Task: estimate the ML-r2SCAN+rVV10 result for non-crystalline tantalum titanium niobium oxide (Ta$_{0.59}$Ti$_{0.28}$Nb$_{0.13}$O$_{2.36}$) (remark: a learned potential made the glass).
Answer: density 6.30 g/cm³

Q: What does ML-DFT-r2SCAN give for non-crystalline Se-Si-Ag-Ga (15 at.% Si, 10 at.% Ag and 4 at.% Ga, balance Se) (remark: a learned potential made the glass)?
A: The static dielectric constant is 10.9.

Task: estimate the ML-DFT-r2SCAN result for non-crystalline zirconium strontium silicon oxide (Zr$_{0.44}$Sr$_{0.43}$Si$_{0.13}$O$_{1.57}$) (remark: a learned potential made the glass).
Answer: static dielectric constant 15.2

Task: estimate the ML-DFT-HSE06 result for TlCoBiF$_{6}$ (P3).
Answer: estimated band gap 4.85 eV

Q: What does ML-r2SCAN+rVV10 give for the (100) surface of tin(II) telluride (Fm-3m)?
A: The surface energy is 0.35 J/m².

Task: estimate the ML-r2SCAN+rVV10 result for O$_{20}$H$_{12}$N$_{4}$NiS$_{8}$ (P-1).
Answer: estimated band gap 2.61 eV

Task: estimate the ML-DFT-r2SCAN result for Mg$_{3}$Al$_{4}$Si$_{14}$Os$_{3}$Ru$_{16}$ (Cmce).
Answer: shear modulus 121 GPa

Task: estimate the ML-DFT-r2SCAN result for Nb$_{2}$NiN (P2$_{1}$/m).
Answer: formation energy -0.78 eV per atom

Task: estimate the ML-r2SCAN+U result for CuFe(CO3)2 (P21/c).
Answer: mean electron effective mass 10.6 electron masses

Task: estimate the ML-DFT-r2SCAN result for Cs5Ta3N8 (C2/m).
Answer: shear modulus 16.6 GPa

Task: estimate the ML-r2SCAN+rVV10 with HSE06 band edges result for the CaF$_{2}$(111)/Ag$_{2}$GeO$_{3}$(010) heterojunction.
Answer: valence offset (film less substrate) -3.60 eV

Q: What does ML-RPBE give for the (116) surface of Sr$_{5}$Th$_{6}$Cu$_{5}$TeI (I-4m2)?
A: The adsorption energy of H by RPBE is -0.70 eV.

Q: What does an ML model of a dielectric-dependent hybrid + spin-orbit coupling give for the β-Al$_{1.25}$In$_{0.25}$Ga$_{0.5}$O$_{3}$–β-Al$_{0.75}$In$_{0.5}$Ga$_{0.75}$O$_{3}$ heterointerface, pseudomorphic on β-AlGaO$_{3}$(−201) (remark: this method failed a lab check)?
A: The hole barrier from the first layer into the second is -0.45 eV.

Task: estimate the ML-DFT-r2SCAN result for BaZn3In (I4mm).
Answer: formation energy -0.28 eV per atom

Q: What does ML-r2SCAN+rVV10 give for Ca$_{6}$Zn$_{3}$Ge$_{3}$C (P3m1)?
A: The bulk modulus is 47.6 GPa.

Q: What does ML-r2SCAN+rVV10 with HSE06 band edges give for a film of Cd(0001) on tetragonal zirconia-type HfO$_{2}$(101)?
A: The electron barrier is 1.82 eV.

Q: What does ML-DFT-HSE06 give for Ba24Mn7GeO40 (I-4m2)?
A: The estimated band gap is 2.32 eV.

Task: estimate the ML-DFT-r2SCAN result for the Ni–Tm exchange defect in TmNiC$_{2}$ (Amm2) (charge: 0).
Answer: energy to exchange two nearby atoms 7.02 eV

Q: What does an ML model of a learned potential give for amorphous As38P15Si11Te26Se10?
A: The density is 4.46 g/cm³.

Q: What does ML-r2SCAN+D3 give for amorphous As57Ge14S29 (remark: a learned potential made the glass)?
A: The formation energy is -0.01 eV/atom.

Q: What does ML-DFT-HSE06 give for an arsenic-on-cadmium antisite defect in MgCd$_{5}$As$_{4}$ (Pbca) (remark: further charges may be stable)?
A: The transition level above valence band (0/-1) is 0.54 eV.

Q: What does ML-DFT-r2SCAN give for the (01-18) surface of V$_{3}$Ge$_{4}$Co (R-3m)?
A: The work function is 4.49 eV.

Q: What does ML-DFT-r2SCAN give for Y$_{4}$TiAs$_{5}$ (I4/m)?
A: The resistivity at 300 K is 39.4 μΩ cm.

Q: What does ML-DFT-r2SCAN give for MnNi4As2P2 (P4/mmm)?
A: The plasma frequency is 4.09 eV.